However they are worded, all statements below give machine-learned estimates of the named method's results, not calculations or measurements. Some random noise has been added.

This section concerns an overlayer of Ag(111) on ZrN(001) (rock salt structure) with 1.00 ML of N at the buried interface (remark: this method has passed no lab check, and failed one on pairs that react), whose work of adhesion (energy per area to part the interface into relaxed surfaces, leaving the impurity where the energy is lower) in surrogate r2SCAN+rVV10 is 0.58 J/m².
Surrogate HSE06 puts the stepwise interstitial binding energy for Al at an interstitial site attached to the Si2V complex in Ge (remark: all defects neutral) at 6.2 eV.
Next is O on the Ge sublattice in the first coordination shell of Na substituting for Ge in Ge, where surrogate HSE06 puts the neutral complex binding energy at 3.26 eV.
In surrogate HSE06, the neutral binding energy (referenced to the two isolated neutral defects, positive if pairing is favoured) associated with SiGe containing the Se_Si substitutional defect and the F interstitial as nearest neighbours is 1.4 eV.
Checked the surrogate r2SCAN relaxed work of separation for valentinite-type Sb2O3(100) covered first with 9.8 atoms/nm² of B and then with Cu(001) (remark: not checked against measurements) and got 0.51 J/m2.
In this work, the dopant segregation energy (positive if the dopant prefers the semiconductor interior to every interface site) for an interstitial B atom at the interface of La5Si3 (relaxed from COD 1531377) on Ge(111) (remark: an idealized interface) at the surrogate r2SCAN level is about -4.40 eV.
Result for Bi on a host lattice site at the junction of amorphous La0.6Al0.4O1.5 and Ge(001) (remark: an idealized interface; a learned potential made the glass), surrogate r2SCAN level, interface segregation energy: about -0.66 eV.
What does surrogate r2SCAN+rVV10 give for the separation energy per unit area (after relaxation, impurity kept on the side that minimizes the energy) of an interface holding 1/2 ML of Cr between Cu(111) and rock salt-type ZrC(001) (remark: this method has passed no lab check, and failed one on pairs that react)? 3.49 J/m2.
In surrogate HSE06, the defect-pair binding energy (all species neutral, positive for attraction) associated with the C-on-O substitution and one Y atom in place of a host Zn atom in adjacent positions in the wurtzite ZnO lattice is 1.7 eV.
The surrogate HSE06 value of the pair binding energy for the nearest-neighbour pair of Fe occupying one Al site and substitutional P on the O site in α-Al2O3 (remark: all defects neutral) is 2.1 eV.
Surrogate HSE06 puts the binding energy (separated minus paired, all defects neutral) for a single Na atom replacing Ti with a single B interstitial as its nearest neighbour in tetragonal SrTiO3 at 5.75 eV.
We consider one Zn atom in an interstitial position adjacent to the W interstitial in bixbyite Y2O3, for which the surrogate HSE06 pair dissociation energy (energy needed to split the neutral pair into isolated neutral defects) is 1.00 eV.
Modelling a complex of one vacancy and four Sn on adjoining lattice sites in Si (Fd-3m) after capturing W at an interstitial site with surrogate HSE06, one finds that the interstitial trapping energy (energy before capture minus energy after, neutral charge states throughout) is 1.83 eV.
If you need the dopant segregation energy (best interface site relative to the semiconductor interior, negative if the interface is preferred) for an interface between NiP and Si(110) containing Be on the Si sublattice (remark: an idealized interface), surrogate r2SCAN gives -2.1 eV.
Next is the H_i defect at an interface site in the HfSn/Ge(001) stack (remark: an idealized interface), where surrogate r2SCAN puts the dopant segregation energy (positive if the dopant prefers the semiconductor interior to every interface site) at -2.2 eV.
What does surrogate HSE06 give for the binding energy of the first-neighbour pair formed by a single Ga atom replacing Si and an extra N atom between lattice sites in SiGe, ordered as zinc blende (the real alloy is random) (remark: all defects neutral)? 0.8 eV.
